Machine-learning estimates, not calculations

Formula, Symmetry, System, Theory, E_b (energy released on pairing) for (Cd(Si)-Sn(Si))^{-1} from Cd(Si)^{-1} + Sn(Si)^{0} [eV]
beta-Si3N4, P63/m, Cd on Si's site next to Sn on Si's site, estimated DFT-HSE06, 0.04